Surrogate-model predictions for materials that may not exist (not calculations)

Within ML-r²SCAN, a Sr₆RuIr₂O₁₂(001) slab (space group C2/m) is found to have a surface energy of 0.85 J/m².
B-site C in ScWB₄ (space group Pbam) was studied in ML-r2SCAN with HSE06 band edges (remark: further charges may be stable), where its transition level above valence band (0/-1) equals 0.57 eV.
amorphous Ge31Sb11Te53S5 was studied in ML-r2SCAN+rVV10 (remark: a learned potential made the glass), where its Young's modulus equals 23.9 GPa.
ZnCu₅ (space group P4₂/nmc) was studied in ML-r²SCAN, where its bulk modulus equals 152 GPa.
Within ML-r2SCAN+rVV10 with HSE06 band edges, P6₃/mmc MoTe₂ (0001) covered by Fm3̄m ScN (100) is found to have a valence offset (film less substrate) of 0.67 eV.
A neutral O vacancy in TiSi₂O₆ (space group C2/m) (O-rich) was studied in ML-r²SCAN, where its formation energy equals 5.34 eV.
Within ML-RPBE, a Hf₅Mg₃(0001) slab (space group P6₃/mcm) is found to have an adsorption energy of N by RPBE of -2.85 eV.
a Ba₆Rh₃Cd(311̄) slab (space group P2₁/m) was studied in ML-r²SCAN, where its work function equals 2.33 eV.